Properties predicted by machine learning (not calculations):

Task: estimate the ML-r2SCAN result for the (11-1) surface of ZrTaNb3B12As3 [C2/m].
Answer: work function φ 4.62 eV